## monoclinic SrBi$_2$O$_4$(100)/rhombohedral InBO$_3$(10$\bar{1}$4)
ML-r²SCAN+rVV10 results
remark: this method failed a lab check
ideal work of separation: 0.6 J/m²

## tetragonal Pd$_4$S(100)/hexagonal WS$_2$(0001)
ML-r²SCAN+rVV10 results
remark: this method failed a lab check
ideal work of separation: 1.3 J/m²

## cubic Mo$_3$Al$_2$C(100)/monoclinic Co$_2$Al$_9$(001)
ML-r²SCAN+rVV10 results
remark: this method failed a lab check
ideal work of separation: 4.1 J/m²

## I4/m Ta4N5(001) on P-3m1 Ba5Nb4O15(0001)
ML-r²SCAN+rVV10 results
remark: this method failed a lab check
ideal work of separation: 1.3 J/m²

## cubic ZnTe(110)/tetragonal SeO$_2$(100)
ML-r²SCAN+rVV10 results
remark: this method failed a lab check
ideal work of separation: 0.2 J/m²

## cubic Co(110)/orthorhombic Co$_2$Si(001)
ML-r²SCAN+rVV10 results
remark: this method failed a lab check
ideal work of separation: 4.7 J/m²

## cubic Fe$_3$Si(111)/cubic TiN(100), lattice match 2
ML-r²SCAN+rVV10 results
remark: this method failed a lab check
ideal work of separation: 2.9 J/m²

## orthorhombic BiTi$_8$O$_7$(010)/InSe(0001) (P6$_3$/mmc)
ML-r²SCAN+rVV10 results
remark: this method failed a lab check
ideal work of separation: 0.6 J/m²

## rhombohedral RbNdO$_2$(10$\bar{1}$4)/rhombohedral Al$_2$O$_3$(0001)
ML-r²SCAN+rVV10 results
remark: this method failed a lab check
ideal work of separation: 2.0 J/m²

## tetragonal Ta$_2$B(101)/cubic GeTe(111)
ML-r²SCAN+rVV10 results
remark: this method failed a lab check
ideal work of separation: 3.0 J/m²

## Fd-3m LiGa(111) on F-43m InP(110)
ML-r²SCAN+rVV10 results
remark: this method failed a lab check
ideal work of separation: 1.0 J/m²

## orthorhombic CaAg(010)/cubic Ag(111)
ML-r²SCAN+rVV10 results
remark: this method failed a lab check
ideal work of separation: 1.7 J/m²

## F-43m CdSe(110) on Fd-3m CoCr2O4(111), fit 2
ML-r²SCAN+rVV10 results
remark: this method failed a lab check
ideal work of separation: 1.0 J/m²

## orthorhombic GdGaO$_3$(100)/tetragonal HfO$_2$(100), lattice match 2
ML-r²SCAN+rVV10 results
remark: this method failed a lab check
ideal work of separation: 2.1 J/m²

## trigonal Sc$_2$C(0001)/cubic YZn(111)
ML-r²SCAN+rVV10 results
remark: this method failed a lab check
ideal work of separation: 2.3 J/m²

## cubic CsF(100)/rhombohedral RbTbS$_2$(10$\bar{1}$4)
ML-r²SCAN+rVV10 results
remark: this method failed a lab check
ideal work of separation: 0.6 J/m²

## tetragonal Ba$_2$Nb$_5$O$_9$(001)/orthorhombic BaSiO$_3$(001), lattice match 2
ML-r²SCAN+rVV10 results
remark: this method failed a lab check
ideal work of separation: 1.1 J/m²

## tetragonal CoPt(100)/HfO$_2$(011) (Pbca)
ML-r²SCAN+rVV10 results
remark: this method failed a lab check
ideal work of separation: 1.9 J/m²

## Pm-3n Mo3Si(111) on Pmn21 WTe2(001)
ML-r²SCAN+rVV10 results
remark: this method failed a lab check
ideal work of separation: 1.7 J/m²

## rhombohedral Sr$_2$NBr(10$\bar{1}$1)/cubic Ge(111)
ML-r²SCAN+rVV10 results
remark: this method failed a lab check
ideal work of separation: 0.9 J/m²

## hexagonal AlN(10$\bar{1}$0)/tetragonal ZnSb$_2$O$_6$(100)
ML-r²SCAN+rVV10 results
remark: this method failed a lab check
ideal work of separation: 2.5 J/m²

## cubic PdCu$_3$(100)/tetragonal BaWO$_4$(001)
ML-r²SCAN+rVV10 results
remark: this method failed a lab check
ideal work of separation: 0.8 J/m²

## cubic CdF$_2$(110)/tetragonal Ca$_4$Sb$_2$O(001)
ML-r²SCAN+rVV10 results
remark: this method failed a lab check
ideal work of separation: 1.5 J/m²

## hexagonal MnTe(11$\bar{2}$0)/cubic Ge(100)
ML-r²SCAN+rVV10 results
remark: this method failed a lab check
ideal work of separation: 1.1 J/m²

## hexagonal PbI$_2$(0001) [4H polytype]/cubic AlAs(110)
ML-r²SCAN+rVV10 results
remark: this method failed a lab check
ideal work of separation: 0.2 J/m²

## cubic GaP(100)/cubic CdS(110)
ML-r²SCAN+rVV10 results
remark: this method failed a lab check
ideal work of separation: 1.3 J/m²

## cubic Ca$_2$Ta$_2$O$_7$(100)/rhombohedral Al$_2$O$_3$(0001), lattice match 2
ML-r²SCAN+rVV10 results
remark: this method failed a lab check
ideal work of separation: 1.9 J/m²

## film of perovskite gadolinium orthogallate (100) on rhombohedral lithium cobalt oxide (10-14), lattice match 2
ML-r²SCAN+rVV10 results
remark: this method failed a lab check
ideal work of separation: 1.5 J/m²

## rhombohedral Ba$_2$NF(10$\bar{1}$4)/orthorhombic Rb$_2$PtS$_2$(011), lattice match 2
ML-r²SCAN+rVV10 results
remark: this method failed a lab check
ideal work of separation: 0.5 J/m²

## orthorhombic Hf$_3$AlN(001)/orthorhombic P(010)
ML-r²SCAN+rVV10 results
remark: this method failed a lab check
ideal work of separation: 2.1 J/m²

## monoclinic Ga$_4$GeO$_8$(001)/orthorhombic Ca$_2$Ge(100)
ML-r²SCAN+rVV10 results
remark: this method failed a lab check
ideal work of separation: 2.0 J/m²

## cubic Mo$_3$Ga(110)/cubic Si(111)
ML-r²SCAN+rVV10 results
remark: this method failed a lab check
ideal work of separation: 4.3 J/m²